Machine-learning estimates, not calculations

At the estimated DFT-HSE06 level, a defect pair of N on the O site and Sc on the Hf site in baddeleyite-type hafnium oxide (remark: shallow levels aren't counted) shows a (5+/4+) CTL above the VBM of 0.36 eV.

At the estimated DFT-HSE06 level, Ga on Si's site next to W on Si's site in diamond cubic Si (Fd-3m) (remark: shallow levels aren't counted) shows a (+/0) CTL below the CBM of 0.09 eV.